Estimated by a model fitted to DFT

Calculations on a complex of an As atom occupying a Hf site and an In atom occupying a Hf site in baddeleyite-type HfO2 with estimated HSE06 yield a neutral complex dissociation energy of 3.36 eV.